Estimates, from a fitted model

Columns: ML-estimated tensile modulus [GPa]; ML-estimated volume per atom [Å³]
Co-Pd-Zn compound Co1.76Pd0.24Zn11 = 140 13.94
Nb-Fe compound Nb7Fe6 = 230 14.54
ZnCo2Sb2 (zinc cobalt antimonide) = 140 17.26
Ti0.885S0.009Cr0.103O0.0018 = 120 16.82
Co11As8 (cobalt arsenide) = 180 13.28
Y-Au-Bi compound YAuBi = 90 25.2
HfZrTiNbMoC5 = 440 11.56
Ti-Ga-Au compound Ti2GaAu9 = 110 16.55
Ti0.85Al0.15N (titanium aluminum nitride) = 450 9.48
Mn0.29SiFe2.71 = 270 11.22
Zr0.47Ti0.53N (zirconium titanium nitride) = 420 10.82
MnCo2Sb (manganese cobalt antimonide) (Fm-3m) = 180 13.55
Sc-Ni-Zn-Ga compound ScNiZn0.06Ga0.94 = 140 15.81
RbAlH4 (rubidium aluminum hydride) = 15 17.65
Ca0.5V0.5C (calcium vanadium carbide) = 190 13.06
Al-Pt compound Al0.9Pt3.1 = 240 14.55